Estimated by a model fitted to DFT

polar orthorhombic hafnium(IV) oxide (Pca21), pair made of an O antisite on the Hf site and a W-on-Hf substitution
functional: surrogate hybrid DFT (HSE06)
complex binding energy ((O_Hf–W_Hf)[-8] formed from O_Hf[-5] + W_Hf[-3], positive = bound): -0.37 eV